compound	method	remark	result
junction between Y₀.₅Bi₀.₅LuO₃ and BaTiO₃ grown on PbHf₀.₂₅Ti₀.₇₅O₃(001)	an ML model of a dielectric-dependent hybrid + spin-orbit coupling	this method failed a lab check	valence-band offset (Y₀.₅Bi₀.₅LuO₃ minus BaTiO₃) 0.98 eV
β-Al0.25In0.25Ga1.5O3/β-AlGaO3 on β-Al0.75Ga1.25O3(010)	an ML model of a dielectric-dependent hybrid + spin-orbit coupling	this method failed a lab check	valence-band offset (β-Al₀.₂₅In₀.₂₅Ga₁.₅O₃ minus β-AlGaO₃) 0.06 eV